README: all listed values are machine-learned estimates of what the stated method would give and should not be cited as calculations or measurements. Some random noise has been added.

Q: What is the surrogate HSE06 binding energy (neutral pair relative to its separate neutral parts, positive if bound) for Br occupying one O site as a nearest neighbour of one Sc atom in an interstitial position in wurtzite ZnO? A: about -1.14 eV.
The surrogate HSE06 prediction for the neutral binding energy (referenced to the two isolated neutral defects, positive if pairing is favoured) of a complex of C at a site normally held by Sr and Fe at a site normally held by Ti at nearest-neighbour separation in SrTiO3 is 2.0 eV.
The surrogate HSE06 functional places the binding energy (separated minus paired, all defects neutral) for one Sb atom in place of a host Si atom with the Cl_C substitutional defect as its nearest neighbour in SiC (F-43m) at about 0.34 eV.
As for P substituting for W immediately neighbouring one P atom in place of a host S atom in bulk 2H-WS2, the binding energy (neutral pair relative to its separate neutral parts, positive if bound) with surrogate HSE06 comes out at about 0.51 eV.
